YB₆ (111)/K (110) interface by ML-r2SCAN+rVV10 (remark: this method failed a lab check) => interface separation energy 0.75 J m⁻²
LaPdGa (P2₁/m, no. 11) by ML-DFT-r2SCAN => plasma frequency 3.05 eV
Y₄NiTe₃(101) surface (P2/c, no. 13) by ML-RPBE => E_ads(N) from RPBE -1.81 eV
LiCrVO₄ (Imma, no. 74) by ML-r2SCAN+U => CBM effective mass 3.4 m0